At the ML-r²SCAN+U level, CeTl₂NiIrO₇ (space group Imm2) shows a saturation magnetic polarisation Js of 0.01 T. According to ML-r²SCAN shifted to the HSE06 gap, Si3Ge10O39 (space group R3) has an absorption coefficient at 589 nm from direct transitions of 0 per μm.